Surrogate-model predictions

the YNi$_{2}$(110) [Fd-3m]/CdSnAs$_{2}$(110) [I-42d] interface was studied in surrogate r2SCAN+rVV10 (remark: this method failed a lab check: work of separation), where its work of separation equals 2.71 J/m². the Ti$_{6}$Ge$_{5}$(011) [Ibam]/GaS(0001) [P6$_{3}$/mmc] interface was studied in surrogate r2SCAN+rVV10 (remark: this method failed a lab check: work of separation), where its work of separation equals 0.92 J/m². Within surrogate r2SCAN+rVV10, the LaMg$_{2}$(100) [Fd-3m]/Cu$_{2}$SiS$_{3}$(010) [Cc] interface (remark: this method failed a lab check: work of separation) is found to have a work of separation of 1.9 J/m². Within surrogate r2SCAN+rVV10, P63/mmc TiSe(10-10) on P213 OsSi(100) (remark: this method failed a lab check: work of separation) is found to have a work of separation of 2.69 J/m².